Estimated by a model fitted to DFT

R-3 MgPdF6(01-12) on top of R-3c Ga2O3(01-12) by surrogate r²SCAN+rVV10 → W_sep 0.79 J/m²